Machine-learning estimates, not calculations

ML-predicted HSE06 run on 4H-SiC, Be interstitial with a single Bi atom replacing Si as its nearest neighbour finished: pair binding energy for a Fermi level at the valence band's top = -0.87 eV